According to ML-r²SCAN with HSE06 band edges, a Fe3Si/Si (110) Schottky junction, with interfacial S (remark: this method failed a lab check) has a Schottky barrier to the conduction band of 0.34 eV.
According to ML-r²SCAN with HSE06 band edges, Rh2Ge on Si(001) (remark: this method failed a lab check) has a Schottky barrier to the conduction band of 0.63 eV.
According to ML-r²SCAN with HSE06 band edges, a W5Si3/GaN (000-1) Schottky junction (remark: this method failed a lab check) has a Schottky barrier to the conduction band of 0.28 eV.
According to ML-r²SCAN with HSE06 band edges, a Mo/AlN (10-10) Schottky junction (remark: this method failed a lab check) has a Schottky barrier to the conduction band of 2.70 eV.
According to ML-r²SCAN with HSE06 band edges, a ScCo/Si (111) Schottky junction, with interfacial Sb (remark: this method failed a lab check) has a Schottky barrier to the conduction band of 0.20 eV.
According to ML-r²SCAN with HSE06 band edges, a ZrVSi/CdSe (0001) Schottky junction (remark: this method failed a lab check) has a Schottky barrier to the conduction band of -0.56 eV.
According to ML-r²SCAN with HSE06 band edges, a MoB/ZnO (000-1) Schottky junction (remark: this method failed a lab check) has a Schottky barrier to the conduction band of -0.18 eV.
At the ML-r²SCAN with HSE06 band edges level, a Hf5Ga3/InAlP2 (110) Schottky junction (remark: this method failed a lab check) shows a Schottky barrier to the conduction band of 0.91 eV.
At the ML-r²SCAN with HSE06 band edges level, a ScZn/CdSe (0001) Schottky junction (remark: this method failed a lab check) shows a Schottky barrier to the conduction band of -0.52 eV.
At the ML-r²SCAN with HSE06 band edges level, YB12 on GaN(0001) (remark: this method failed a lab check) shows a Schottky barrier to the conduction band of 1.30 eV.
According to ML-r²SCAN with HSE06 band edges, a Ta2B/AlGaSb2 (110) Schottky junction (remark: this method failed a lab check) has a Schottky barrier to the conduction band of 0.32 eV.
At the ML-r²SCAN with HSE06 band edges level, an IrSn/CdSe (0001) Schottky junction (remark: this method failed a lab check) shows a Schottky barrier to the conduction band of -0.06 eV.
According to ML-r²SCAN with HSE06 band edges, Fe3Pt on Si(111), with segregated La (remark: this method failed a lab check) has a Schottky barrier to the conduction band of 0.42 eV.
At the ML-r²SCAN with HSE06 band edges level, Nb2Se3 on O-terminated diamond(001) (remark: this method failed a lab check) shows a Schottky barrier to the conduction band of 2.75 eV.
According to ML-r²SCAN with HSE06 band edges, a TiGe2/AlGaN2 (000-1) Schottky junction (remark: this method failed a lab check) has a Schottky barrier to the conduction band of 1.71 eV.
According to ML-r²SCAN with HSE06 band edges, a Nb5Sb4/Ge (111) Schottky junction (remark: this method failed a lab check) has a Schottky barrier to the conduction band of 0.58 eV.
At the ML-r²SCAN with HSE06 band edges level, YB2 on InAlAs2(001) (remark: this method failed a lab check) shows a Schottky barrier to the conduction band of 0.35 eV.
According to ML-r²SCAN with HSE06 band edges, an Y3Si5/GaN (10-10) Schottky junction (remark: this method failed a lab check) has a Schottky barrier to the conduction band of 0.70 eV.
At the ML-r²SCAN with HSE06 band edges level, a Ca3Au/AlGaN2 (000-1) Schottky junction (remark: this method failed a lab check) shows a Schottky barrier to the conduction band of 2.03 eV.
According to ML-r²SCAN with HSE06 band edges, Nb4N5 on GaN(000-1) (remark: this method failed a lab check) has a Schottky barrier to the conduction band of 1.05 eV.
According to ML-r²SCAN with HSE06 band edges, a VSi2/GaN (0001) Schottky junction (remark: this method failed a lab check) has a Schottky barrier to the conduction band of 0.80 eV.
At the ML-r²SCAN with HSE06 band edges level, a TiGa3/CdS (0001) Schottky junction (remark: this method failed a lab check) shows a Schottky barrier to the conduction band of -0.10 eV.
According to ML-r²SCAN with HSE06 band edges, a Ca5Au3/SiGe (110) Schottky junction (remark: this method failed a lab check) has a Schottky barrier to the conduction band of 0.69 eV.
At the ML-r²SCAN with HSE06 band edges level, CrB on ZnO(000-1) (remark: this method failed a lab check) shows a Schottky barrier to the conduction band of -0.30 eV.